Estimated by a model fitted to DFT

molybdenite (MoS2) in P63/mmc, yttrium substituting for molybdenum next to a Zr_Mo substitution by estimated HSE06 => binding energy associated with Y_Mo(-1) + Zr_Mo(-2) + h⁺ → Y_Mo–Zr_Mo(-2) -0.13 eV